Machine-learning estimates, not calculations

With surrogate r2SCAN, we obtain for migration of the tantalum interstitial in hexagonal La<sub>2</sub>O<sub>3</sub> (space group P-3m1, no. 164) (doubly positive) a migration barrier of 1.72 eV.
Calculations on Li on Ga's site next to interstitial K in zinc-blende GaAs (space group F-43m) with ML-predicted HSE06 yield an E<sub>b</sub> (Li<sub>Ga</sub><sup>-1</sup> + K<sub>i</sub><sup>+1</sup> -> (Li<sub>Ga</sub>-K<sub>i</sub>)<sup>0</sup>, energy released on pairing) of 0.66 eV.
Calculations on As migration by the vacancy mechanism in ZrO2 (space group P42/nmc) (tetragonal, on O's site, paired with a vacancy of O, charge +3) with ML-r2SCAN yield a migration barrier of 1.84 eV.
With surrogate HSE06, we obtain for indium replacing tin adjacent to interstitial sodium in romarchite (SnO) an E<sub>b</sub> (In<sub>Sn</sub><sup>-1</sup> + Na<sub>i</sub><sup>+1</sup> -> (In<sub>Sn</sub>-Na<sub>i</sub>)<sup>0</sup>, energy released on pairing) of 0.31 eV.
Calculations on interstitial Be next to interstitial Fe in 4H-SiC (space group P63mc) with ML-estimated HSE06 yield an E<sub>b</sub> (Be<sub>i</sub><sup>0</sup> + Fe<sub>i</sub><sup>+1</sup> -> (Be<sub>i</sub>-Fe<sub>i</sub>)<sup>+1</sup>, energy released on pairing) of 0.9 eV.
Calculations on carbon replacing boron adjacent to niobium replacing boron in cubic BN with surrogate HSE06 (remark: shallow levels aren't counted) yield a (+2/+1) CTL above the VBM of 2.87 eV.
With estimated HSE06, we obtain for interstitial iron adjacent to interstitial hydrogen in corundum (Al<sub>2</sub>O<sub>3</sub>) an E<sub>b</sub> (neutral defects, energy released on pairing) of 1.7 eV.
Calculations on migration of the aluminum interstitial in cuprite Cu<sub>2</sub>O (space group Pn-3m, no. 224) (triply positive) with surrogate r2SCAN yield a migration barrier of 0.66 eV.